Rough figures, taken from calculations and perturbed at random

1. gallium(III) nitride, F interstitial complexed with a Ga vacancy defect: approximate HSE (remark: v_Ga–F_i can rearrange into a lower defect; F_i can rearrange into a lower defect) complex binding energy for EF at midgap (energy released on pairing) 2.06 eV
2. aluminum nitride, Al vacancy defect complexed with substitutional Be on the Al site: approximate HSE (remark: Be_Al–v_Al(+1) can rearrange into a lower defect; the host may rearrange around Be_Al–v_Al(+1); Be_Al–v_Al can rearrange into a lower defect; v_Al can rearrange into a lower defect) complex binding energy for Be(Al)^× + Vac(Al)^• → (Be(Al)-Vac(Al))^• (energy released on pairing) 1.26 eV
3. α-quartz silicon dioxide [P3221], Li interstitial complexed with substitutional Sn on the Si site: approximate HSE complex binding energy for Sn(Si)^× + Li(i)^• → (Sn(Si)-Li(i))^• (energy released on pairing) -0.1 eV
4. monoclinic ZrO2 [P21/c], Cl on O's site next to Mg on Zr's site: approximate HSE complex binding energy for neutral pair from neutral constituents (energy released on pairing) 4.95 eV
5. germanium, F interstitial complexed with P at a substitutional site: approximate HSE complex binding energy for EF at the CBM (energy released on pairing) 0.21 eV
6. diamond cubic Si [Fd-3m], Au on Si's site next to interstitial Fe: approximate HSE complex binding energy for EF at the VBM (energy released on pairing) 0.59 eV
7. monoclinic hafnia [P21/c], substitutional N on the O site complexed with substitutional La on the Hf site: approximate HSE complex binding energy for La(Hf)′ + N(O)′ → (La(Hf)-N(O))′′ (energy released on pairing) -0.79 eV
8. monoclinic HZO [Pc], H interstitial complexed with substitutional Al on the Zr site, alloy with ordered site occupancy: approximate HSE complex binding energy for Al(Zr)′ + H(i)′ → (Al(Zr)-H(i))′′ (energy released on pairing) 0.56 eV
9. 4H-SiC [P63mc], C on Si's site next to F on C's site: approximate HSE complex binding energy for C(Si)^× + F(C)′ → (C(Si)-F(C))′ (energy released on pairing) 2.88 eV